Surrogate-model predictions

Task: estimate the ML-HSE06 hybrid DFT result for a Mg substitutional on Be neighboring a Ta substitutional on Be (MgBe–TaBe) in α-beryllia.
Answer: binding energy (positive if they attract) (Mg_Be(0) + Ta_Be(+2) → Mg_Be–Ta_Be(+2)) 0.11 eV

Task: estimate the surrogate HSE06 hybrid DFT result for a Ga substitutional on N neighboring a Sc substitutional on Al (GaN–ScAl) in wurtzite aluminum nitride.
Answer: binding energy (positive if they attract) (between neutral defects) 0.28 eV

Q: What does estimated HSE06 hybrid DFT give for an In substitutional on Hf neighboring a Se substitutional on O (InHf–SeO) in o-hafnium dioxide (Pca2$_{1}$)?
A: The binding energy (positive if they attract) (Fermi level at the host's own trapped hole's level) is 1.49 eV.

Task: estimate the surrogate HSE06 hybrid DFT result for a Si-on-C antisite neighboring the Cu interstitial ($\mathrm{Si_{C}}$–$\mathrm{Cu_{i}}$) in 4H-silicon carbide.
Answer: binding energy (positive if they attract) (between neutral defects) 0.53 eV

Q: What does ML-predicted HSE06 hybrid DFT give for Ba on Zr's site next to Ti on Zr's site in monoclinic ZrO2 (P21/c)?
A: The binding energy (positive if they attract) (Ba_Zr(-2) + Ti_Zr(-1) → Ba_Zr–Ti_Zr(-3)) is 0 eV.

Task: estimate the surrogate HSE06 hybrid DFT result for the Cr interstitial neighboring the O interstitial ($\mathrm{Cr_{i}}$–$\mathrm{O_{i}}$) in wurtzite gallium(III) nitride.
Answer: binding energy (positive if they attract) (Fermi level at mid-gap) 1.14 eV

Q: What does ML-predicted HSE06 hybrid DFT give for a Mg substitutional on Ga neighboring the Be interstitial ($\mathrm{Mg_{Ga}}$–$\mathrm{Be_{i}}$) in beta-gallia (C2/m)?
A: The binding energy (positive if they attract) (between neutral defects) is 4.34 eV.

Task: estimate the surrogate HSE06 hybrid DFT result for a Sb substitutional on Mg neighboring the Cr interstitial ($\mathrm{Sb_{Mg}}$–$\mathrm{Cr_{i}}$) in B1 magnesia.
Answer: binding energy (positive if they attract) (Sb_Mg(+1) + Cr_i(+1) → Sb_Mg–Cr_i(+2)) 0.04 eV